Estimates, from a fitted model

# ML-estimated Debye temperature [kelvins]; ML-estimated thermal conductivity λ [W m⁻¹ K⁻¹]; ML-estimated hardness H [GPa]; ML-estimated melting point [kelvin]
PbSc2: 262 3.90 2.98 1889
LaAsO: 308 2.65 5.0 1841
W4VGe3: 395 7.0 9.4 2054
Pt8Sn4Eu3: 182 14.8 3.87 1677
Fe3.9Li0.88Nb3O0.1: 425 13.0 9.7 1674
Ho0.1Ir0.9: 346 42.1 4.55 2599
CsBeS3Sb: 186 0.81 1.47 941
CdTaS2: 219 8.2 2.50 1459
Al9C10Gd3Zr: 607 6.9 10.5 2229
Cd0.2Ga0.8As0.8Te0.2: 275 5.1 4.48 1296
La0.75Se0.25Rb0.97Sb2 (P4/nmm): 177 2.93 1.92 1265
Li4.5Ag0.5Te3 (I4/mcm): 214 1.06 1.31 1043
BaGeS2: 224 1.28 1.72 1284
LuTePd4 (F-43m): 217 16.7 3.45 1640
Zr0.7Ta0.3: 163 12.8 2.63 1886
Ni2YbB2: 363 25.0 10.4 1662